{"formula": "Sb2Te3", "sg": "P21/m", "case": "neutral Te vacancy, Te-rich", "xc": "ML-r²SCAN+rVV10", "defect formation energy [eV]": 1.4}
{"formula": "Al4TaNb3O16", "sg": "Pm", "case": "neutral Ta vacancy, Ta-rich", "xc": "ML-r2SCAN meta-GGA", "defect formation energy [eV]": 16.2}
{"formula": "Ba3V2Si2", "sg": "Immm", "case": "neutral V vacancy, V-rich", "xc": "ML-r2SCAN meta-GGA", "defect formation energy [eV]": 1.1}
{"formula": "TiHfO₄", "sg": "P2/c, #13", "case": "neutral oxygen monovacancy (V_{O}), O-rich", "xc": "ML-r2SCAN meta-GGA", "defect formation energy [eV]": 5.9}
{"formula": "Ir₇Si₁₇", "sg": "Fm3̄m, #225", "case": "neutral silicon monovacancy (V_{Si}), Si-rich", "xc": "ML-r2SCAN meta-GGA", "defect formation energy [eV]": 0.9}
{"formula": "PuGaTe", "sg": "P4/nmm", "case": "neutral Pu vacancy, Pu-rich", "xc": "ML-r2SCAN meta-GGA", "defect formation energy [eV]": 2.9}
{"formula": "HfTe₅PtS₅", "sg": "P2/m, #10", "case": "neutral platinum monovacancy (V_{Pt}), Pt-rich", "xc": "ML-r2SCAN meta-GGA", "defect formation energy [eV]": 2.7}
{"formula": "Zr₄Ga₃Fe₂Cu₅", "sg": "C2/m, #12", "case": "neutral gallium monovacancy (V_{Ga}), Ga-rich", "xc": "ML-r2SCAN meta-GGA", "defect formation energy [eV]": 2.5}
{"formula": "LaNi2Ag", "sg": "Pmma", "case": "neutral Ni vacancy, Ni-rich", "xc": "ML-r2SCAN meta-GGA", "defect formation energy [eV]": 0.6}
{"formula": "YMnCrO5", "sg": "P21/c", "case": "neutral O vacancy, O-rich", "xc": "ML-r²SCAN+U", "defect formation energy [eV]": 3.0}
{"formula": "La6C2O2N", "sg": "C2/m", "case": "neutral O vacancy, O-rich", "xc": "ML-r2SCAN meta-GGA", "defect formation energy [eV]": 6.6}
{"formula": "Ir₂Ga₅", "sg": "P4/mbm, #127", "case": "neutral iridium monovacancy (V_{Ir}), Ir-rich", "xc": "ML-r2SCAN meta-GGA", "defect formation energy [eV]": 1.6}
{"formula": "FeGa", "sg": "Cmcm, #63", "case": "neutral iron monovacancy (V_{Fe}), Fe-rich", "xc": "ML-r2SCAN meta-GGA", "defect formation energy [eV]": 0.6}
{"formula": "CsRb2CdF5", "sg": "Immm", "case": "neutral Cs vacancy, Cs-rich", "xc": "ML-r2SCAN meta-GGA", "defect formation energy [eV]": 6.3}
{"formula": "Ag2MnP2S6", "sg": "C2/c", "case": "neutral S vacancy, S-rich", "xc": "ML-r2SCAN meta-GGA", "defect formation energy [eV]": 1.5}
{"formula": "IrTaO4", "sg": "I41md", "case": "neutral O vacancy, O-rich", "xc": "ML-r2SCAN meta-GGA", "defect formation energy [eV]": 4.1}